Q: What does ML-r²SCAN with hybrid band edges give for an amorphous Nd0.6Si0.4O1.7/1L MoSe2 gate stack (remark: a learned potential made the glass; this method failed a lab check; 4f levels left out)?
A: The conduction band offset Ec(Nd0.6Si0.4O1.7) − Ec(MoSe2) is 2.94 eV.

Task: estimate the ML-HSE06 + spin-orbit coupling result for the Ga0.5625Al0.4375As/In0.25Al0.75As0.125P0.875 heterojunction, (001) orientation, at the in-plane lattice constant of GaAs (remark: this method failed a lab check).
Answer: valence band offset Ev(Al0.4375Ga0.5625As) − Ev(In0.25Al0.75As0.125P0.875) 0.54 eV

Task: estimate the ML-hybrid DFT (HSE06) result for orthorhombic Cd2SeO3F2 [Pnma].
Answer: predicted energy gap 5.16 eV

Task: estimate the ML-DFT (r2SCAN) result for tetragonal Al2Pd2Ce [P4/nmm].
Answer: predicted energy gap 0.00 eV